Rough figures, taken from calculations and perturbed at random

baddeleyite-type HfO2, La_Hf substitutional defect next to Y occupying one Hf site by approximate HSE06 (remark: the host may rearrange around La_Hf–Y_Hf(+1); a lower state of La_Hf–Y_Hf(+1) may be missing; the host may rearrange around La_Hf(+1)) → energy released by the reaction La_Hf(+1) + Y_Hf(0) → La_Hf–Y_Hf(+1) 1.42 eV